A fitted model's guesses (not first-principles results).

At the ML-r²SCAN+rVV10 level, bilayer PbSb2S4 (remark: this method failed a lab check) shows a separation work of 0.290 J m⁻².
According to ML-r²SCAN+U, BaZnMg2F8 (P-1, #2) has an estimated energy gap of 6.06 eV.
According to an ML model of the study of adsorption in HSE06 (starting from r²SCAN's structures), Sn6PtAg5(100) surface (Cmmm, #65) has an adsorption energy E_ads of H at the HSE06 level of 0.19 eV.
At the ML-r2SCAN meta-GGA level, a neutral N vacancy in Ti8N7 (Fm-3m) (N-rich) shows a formation energy E_f of 2.97 eV.
At the ML-r²SCAN with HSE06 band edges level, a H interstitial defect in La2MoO6 (I4_1/acd, #142) (remark: further charges may be stable) shows a (0/+) level relative to the valence band maximum of 3.02 eV.
At the ML-r2SCAN meta-GGA level, Lu5Cr2Ge4C3 (P-1, #2) shows an electron-phonon resistivity at 300 K of 93 micro-ohm cm.
According to ML-r²SCAN+U+rVV10, Na2Rh2(C2O4)3·2H2O (P2_1/c, #14) has a hole mass of 5.4 m0.
According to ML-BEEF-vdW, on RPBE's structures, W3V3C(111) surface (Fd-3m, #227) has a BEEF-vdW carbon adsorption energy E_ads of 0.30 eV.
At the ML model of a dielectric-dependent hybrid + SOC level, the interface of PbTiO3 with LaScO3 on SrTiO3(001) (remark: this method failed a lab check) shows a conduction band discontinuity ΔEc (positive if higher in LaScO3) of 2.80 eV.
At the ML-r²SCAN+rVV10 with HSE06 band edges level, the L12 HfIr3(100)/tetragonal NaMgAs(001) interface (remark: this method failed a lab check) shows an n-SBH of 0.14 eV.
At the ML-r²SCAN+rVV10 with HSE06 band edges level, a S-on-Zn antisite in Cd2ZnS3 (Cc, #9) (remark: further charges may be stable) shows an acceptor ionization energy (−/0) of 1.83 eV.
At the ML-r²SCANh level, Mg4ZnGeRh2S10 (P-1, #2) shows an estimated energy gap of 2.17 eV.
According to ML-r2SCAN meta-GGA, CoSn2Si2 (C2/m, #12) has an E_form of 0.03 eV/atom.
At the ML-r²SCAN with HSE06's shift level, non-crystalline Si0.67Y0.18Al0.15O1.835 (remark: a learned potential made the glass; this method failed a lab check) shows an estimated Tauc gap energy ET of 6.62 eV.
According to ML-r2SCAN meta-GGA, LiMoS2 (P-1, #2) has an electron effective mass m* of 1.11 m0.
At the ML-r²SCAN with hybrid band edges level, amorphous Ge2Y2O7 on monolayer MoS2 (remark: a learned potential made the glass; this method failed a lab check) shows a conduction band offset (Ge2Y2O7 relative to MoS2) of 1.92 eV.